formula & symmetry & system & theory & result \\
\hline
Ni3Te4(001) surface & C2/m & - & ML-BEEF-vdW, on RPBE's structures & adsorption energy of N by BEEF-vdW 2.12 eV \\
Zr32BC24Si7(001) surface & P4/mmm & - & an ML model of the study of adsorption in HSE06+D4 (starting from r2SCAN's structures) & adsorption energy of H by HSE06+D4 -0.89 eV \\
YPtSi3(100) surface & I4mm & - & ML-RPBE & adsorption energy of OH by RPBE -1.12 eV \\
MgZr2Cd(112) surface & P4mm & - & ML-RPBE & adsorption energy of O by RPBE -2.69 eV \\
CaCuIn2(110) surface & Cmcm & - & ML-DFT-r2SCAN & adsorption energy of C by r2SCAN 3.27 eV \\
Nb6Ni3As5S10(100) surface & Imm2 & - & ML-DFT-r2SCAN & adsorption energy of O by r2SCAN 0.55 eV \\
Sr3Bi4Pt2Rh2(111) surface & I-43m & - & ML-RPBE & adsorption energy of H by RPBE -0.30 eV \\
BaCuO3(11-1) surface & C2/m & - & ML-RPBE & adsorption energy of Cl by RPBE 0.12 eV \\
Pt2ZrIn(11-20) surface & P6_3/mmc & - & ML-DFT-r2SCAN & adsorption energy of NH3 by r2SCAN -1.21 eV \\
Ta2VPd(110) surface & Fm-3m & - & ML-DFT-r2SCAN & adsorption energy of H2O by r2SCAN -0.88 eV \\
La6MgCu(104) surface & I4/mmm & - & ML-RPBE & adsorption energy of C by RPBE 1.38 eV \\
CaAu2GaGe & P4/nmm & (102) surface & an ML model of the study of adsorption in HSE06+D4 (starting from r2SCAN's structures) & adsorption energy of S by HSE06+D4 -1.47 eV \\
Ti12O29(001) surface & C2/m & - & ML-DFT-r2SCAN & adsorption energy of H by r2SCAN -1.20 eV \\
U2Fe3Zn(0001) surface & P6_3/mmc & - & ML-RPBE & adsorption energy of CO by RPBE -1.68 eV \\
Na2PO2N(010) surface & Cmc2_1 & - & an ML model of the study of adsorption in HSE06+D4 (starting from r2SCAN's structures) & adsorption energy of H by HSE06+D4 0.84 eV \\
ErRhC2 & Amm2 & (001) surface & an ML model of the study of adsorption in HSE06 (starting from r2SCAN's structures) & adsorption energy of O by HSE06 -0.75 eV \\
La3GeN(210) surface & P4/mbm & - & ML-DFT-r2SCAN & adsorption energy of S by r2SCAN -3.63 eV \\
GeRu2O7(010) surface & C2/c & - & ML-DFT-r2SCAN & adsorption energy of H by r2SCAN -1.85 eV \\
Sc30Si19 & P-31m & (0001) surface & an ML model of the study of adsorption in HSE06+D4 (starting from r2SCAN's structures) & adsorption energy of NH3 by HSE06+D4 -1.45 eV \\
LaPt2AuSi & P4/nmm & (110) surface & ML-RPBE & adsorption energy of O by RPBE -0.91 eV \\
TiNb6Mo5(100) surface & Cmmm & - & an ML model of the study of adsorption in HSE06+D4 (starting from r2SCAN's structures) & adsorption energy of CO by HSE06+D4 -2.98 eV \\
TiRuSn(001) surface & Pnma & - & ML-RPBE & adsorption energy of C by RPBE 2.21 eV \\
Ir3BiTe2(100) surface & Cmcm & - & an ML model of the study of adsorption in HSE06+D4 (starting from r2SCAN+rVV10's structures) & adsorption energy of CO by HSE06+D4 -1.83 eV \\
HfPd6Sn(111) surface & Fm-3m & - & ML-BEEF-vdW, on RPBE's structures & adsorption energy of H by BEEF-vdW -0.55 eV \\
LaPd6Zn(221) surface & P4/mmm & - & an ML model of the study of adsorption in HSE06 (starting from r2SCAN's structures) & adsorption energy of O by HSE06 0.42 eV \\
FeRu(10-10) surface & P-6m2 & - & ML-DFT-r2SCAN & adsorption energy of O by r2SCAN -0.98 eV \\
Ba2CaPd(010) surface & Immm & - & ML-RPBE & adsorption energy of O by RPBE -2.22 eV \\
CdSiP2 & I-42d & (110) surface & an ML model of the study of adsorption in HSE06+D4 (starting from r2SCAN+rVV10's structures) & adsorption energy of O by HSE06+D4 0.15 eV \\
Rb6AlS4 & P63mc & (10-10) surface & an ML model of the study of adsorption in HSE06+D4 (starting from r2SCAN's structures) & adsorption energy of O by HSE06+D4 -0.57 eV \\
Ti4BN3(100) surface & Cmcm & - & an ML model of the study of adsorption in HSE06+D4 (starting from r2SCAN's structures) & adsorption energy of H by HSE06+D4 -0.60 eV \\
AgPd6Sn(102) surface & P4/mmm & - & ML-DFT-r2SCAN & adsorption energy of OOH by r2SCAN 3.72 eV \\
Ba6Sn3Se5OF24(011) surface & Pnma & - & ML-DFT-r2SCAN & adsorption energy of CO by r2SCAN -0.42 eV \\